formula  space group  system  method  valence band maximum below the vacuum level [eV]
AgI2GaOCl3  P-1  (001) surface  ML-DFT-r2SCAN  6.60